Values estimated by a neural network (not simulated directly)

Rb₂CdSbS₄H (P1̄) | ML-r²SCAN+rVV10 | single-crystal elastic constant C12 11 GPa
WIr₂Co₂Cr₂Ta (Pmmm) | ML-r2SCAN meta-GGA | single-crystal elastic constant C12 182 GPa
1T-NiLi₂O₂ | ML-r²SCAN+U shifted to the HSE06 gap | n(E ⊥ c) at 589 nm 1.87
Tl2CdGeSe4 (Pmn21) | ML-DD-r²SCANH with spin-orbit coupling | smallest vertical gap relative to the band gap E_g, both from DD-r2SCANH 0.044 eV
Cd₃AsSe₄Br (P6₃mc) | ML-r²SCAN+rVV10 | single-crystal elastic constant C11 81 GPa
PdTl₂F₄ (C2/m) | ML-r²SCAN + spin-orbit coupling | conduction band spin-splitting energy 0.0 meV
Co4Ga (Cccm) | ML-r2SCAN meta-GGA | magnetic moment 1.366 μB per atom
EuY₃As₄O₁₆ (C2/c) | ML-r2SCAN meta-GGA | hole DOS effective mass 6.8 m_0
Tl₂BaC₂O₆ (R3̄m) | ML-r2SCAN meta-GGA | combined IR intensity of all vibrational modes 7766 km/mol
Ga₃Pt₄Ca₂Si (P4̄m2) | ML-r2SCAN meta-GGA | plasma frequency along the direction where it is lowest 2.78 eV
Ni₁₁Ge₂Ta₄ (P4mm) | ML-r²SCAN+rVV10 | ρλ product along the least favorable axis 40.8 ×10⁻¹⁶ Ω m²
InAgMg₂ (P4/mmm) | ML-r2SCAN meta-GGA | interband part of Im ε(ω) at a photon energy of 3 eV 5.89